ML-r2SCAN+rVV10 gives Zr (0001) bonded to V-terminated A15-type V3Si (111) (remark: this method failed a lab check) a work of separation of 3.93 J/m².
ML-r2SCAN+rVV10 predicts that Cu (001) bonded to CuAl2-type Mo2B (101) (remark: this method failed a lab check) has a work of separation of 3.85 J/m².
ML-r2SCAN+rVV10 gives Ru (0001) bonded to Mo-terminated CuAl2-type Mo2B (001) (remark: this method failed a lab check) a work of separation of 5.77 J/m².
ML-r2SCAN+rVV10 gives Fe(110) on Re-ended ReB2(0001) (rhenium diboride structure) (remark: this method failed a lab check) a work of separation of 5.27 J/m².
ML-r2SCAN+rVV10 predicts that La (001) bonded to rutile-type ZnF2 (110) (remark: this method failed a lab check) has a work of separation of 2.17 J/m².
ML-r2SCAN+rVV10 gives Cr (110) bonded to FeB-type TiSi (110) (remark: this method failed a lab check) a work of separation of 3.51 J/m².
ML-r2SCAN+rVV10 gives Y(0001) on SnO2(110) (rutile structure) (remark: this method failed a lab check) a work of separation of 4.41 J/m².
ML-r2SCAN+rVV10 gives Ag (001) bonded to rhombohedral MoB2-type MoB2 (01−12) (remark: this method failed a lab check) a work of separation of 2.44 J/m².
ML-r2SCAN+rVV10 predicts that La (001) bonded to CuAl2-type Ta2B (101) (remark: this method failed a lab check) has a work of separation of 2.99 J/m².
ML-r2SCAN+rVV10 predicts that AgMg (110) bonded to FeB-type HfSi (111) (remark: this method failed a lab check) has a work of separation of 2.07 J/m².
ML-r2SCAN+rVV10 gives Ta(110) on Mo-ended Mo3Si(001) (A15 structure) (remark: this method failed a lab check) a work of separation of 4.63 J/m².
ML-r2SCAN+rVV10 gives Fe (110) bonded to ilmenite-type MgTiO3 (0001) (remark: this method failed a lab check) a work of separation of 1.16 J/m².
ML-r2SCAN+rVV10 predicts that Co (0001) bonded to MnP-type PtSi (011) (remark: this method failed a lab check) has a work of separation of 3.19 J/m².
ML-r2SCAN+rVV10 gives Na(110) on GeO2(0001) (quartz structure) (remark: this method failed a lab check) a work of separation of 0.87 J/m².
ML-r2SCAN+rVV10 predicts that Pd (001) bonded to antifluorite-type Na2O (110) (remark: this method failed a lab check) has a work of separation of 1.35 J/m².
ML-r2SCAN+rVV10 predicts that Fe (110) bonded to Ti-terminated 211 MAX-type Ti2AlC (0001) (remark: this method failed a lab check) has a work of separation of 4.91 J/m².
ML-r2SCAN+rVV10 gives Au (001) bonded to zircon-type YVO4 (110) (remark: this method failed a lab check) a work of separation of 0.54 J/m².
ML-r2SCAN+rVV10 gives Tl (0001) bonded to rock salt-type KBr (001) (remark: this method failed a lab check) a work of separation of 0.26 J/m².
ML-r2SCAN+rVV10 predicts that Au (001) bonded to Si-terminated X1 oxyorthosilicate-type La2SiO5 (010) (remark: this method failed a lab check) has a work of separation of 0.72 J/m².
ML-r2SCAN+rVV10 gives CoAl (110) bonded to orthorhombic perovskite-type NaTaO3 (010) (remark: this method failed a lab check) a work of separation of 0.63 J/m².
ML-r2SCAN+rVV10 gives Cr (110) bonded to scheelite-type HfGeO4 (001) (remark: this method failed a lab check) a work of separation of 2.31 J/m².
ML-r2SCAN+rVV10 gives NiAl (110) bonded to scheelite-type BaWO4 (101) (remark: this method failed a lab check) a work of separation of 0.56 J/m².
ML-r2SCAN+rVV10 gives Cd (0001) bonded to rock salt-type TiC (110) (remark: this method failed a lab check) a work of separation of 2.23 J/m².
ML-r2SCAN+rVV10 predicts that RuAl (110) bonded to Al-terminated 312 MAX-type Ti3AlC2 (0001) (remark: this method failed a lab check) has a work of separation of 3.97 J/m².